These calculated values have been blurred a little, so none is exact

Task: estimate the approximate r2SCAN meta-GGA result for interstitial Ru diffusion in OZn [P63mc, no. 186] (wurtzite, q = +2) (remark: At the highest saddle the closed shell isn't the lowest electronic state; If the spin changes on the way, to 4 unpaired electrons, the barrier in r2SCAN in the smaller cell could be as low as 1.13 eV; If the spin changes on the way, to 2 unpaired electrons, the barrier in r2SCAN could be as low as 1.01 eV; If the spin changes on the way, to 2 unpaired electrons, the barrier in HSE06 could be as low as 1.35 eV).
Answer: migration energy barrier E_m parallel to the (0 0 1) plane 1.42 eV

Task: estimate the approximate HSE06 hybrid DFT result for Cd on Ga's site next to Mn on Ga's site in wurtzite GaN [P63mc].
Answer: (0/-1) acceptor level below the conduction band 2.91 eV

Q: What does approximate HSE06 hybrid DFT give for a complex of a F substitutional on C and a C-on-Si antisite in 4H-CSi?
A: The E_bind ((C_{Si}–F_{C})^+2 from C_{Si}^0 + F_{C}^+2, energy released on pairing) is 1.86 eV.

Task: estimate the approximate HSE06 hybrid DFT result for N vacancy in wurtzite AlN [P63mc].
Answer: (-1/-2) double acceptor level below the conduction band 0.15 eV